Crystal & Space group & System & Method & Remark & Result \\
\hline
amorphous Mg$_7$C$_{23}$O$_8$H$_{62}$ (at.%, ρ = 2.336 g/cm³) & - & - & ML-r2SCAN+rVV10 & a learned potential made the glass & mean bond length 1.714 Å \\
LiBaAl$_3$N$_4$ & P-1 & - & ML-r2SCAN+rVV10 shifted to the HSE06 gap & - & birefringence at long wavelengths 0.051 \\
Cu2WSe7 & Cm & - & ML-r2SCAN+D4 & - & density 5.89 g/cm³ \\
Nb$_{12}$PtZr$_3$ & Pmmm & - & ML-DFT-r2SCAN & - & unscreened plasma energy of free electrons 3.68 eV \\
IrAlRhO$_6$ & P3m1 & - & ML-DFT-r2SCAN & - & estimated band gap with spin-orbit coupling 0.00 eV \\
TiFe$_2$ & Fd-3m & - & ML-DFT-r2SCAN & - & Debye temperature of the mean phonon frequency 422 K \\
Sr3Ca12V2Zn31 & P3m1 & - & ML-DFT-r2SCAN & - & daylight through a 10 nm film 28.1 % \\
CoCrWO$_6$ & P4$_2$nm & at 300 K & ML-r2SCAN+U & - & four phonon percent of heat carrying phonons scattering 2.86 \\
B$_4$Sb$_2$S$_9$ & Cmmm & - & ML-r2SCAN+rVV10 and r2SCAN & - & electron polaron binding 34 meV \\
Ba$_6$Ir$_2$Au & C2 & - & ML-DFT-r2SCAN & - & interband ε2 (1 eV) 19.8 \\
Y4PtSeS2 & P2/m & - & ML-DFT-r2SCAN & - & interband ε2 (1.5 eV) 8.3 \\
CsRb$_2$HgH$_5$ & I4/mcm & - & ML-DFT-r2SCAN & - & distance to the next valence band 0.796 eV \\